# Surrogate-model predictions for materials that may not exist (not calculations)

We ran ML-r2SCAN on FeBP glass (atomic ratio Fe:B:P = 72:16:12) (remark: a learned potential made the glass) and found that its mean number of nearest neighbours is 12. We ran ML-r²SCAN+rVV10 on amorphous Ge5Se38Te57 (remark: a learned potential made the glass) and found that its mean number of nearest neighbours is 2. We ran ML-r²SCAN+rVV10 on GaSiH glass (atomic ratio Ga:Si:H = 20:72:8, 2.323 g/cc) (remark: a learned potential made the glass; the potential biases the coordination) and found that its mean number of nearest neighbours is 4. When SiBC:H glass (61 at.% Si, 26 at.% B, 10 at.% C and 3 at.% H, 2.500 g/cc) is calculated with ML-r²SCAN+rVV10 (remark: a learned potential made the glass; the potential biases the coordination), the mean number of nearest neighbours is 4.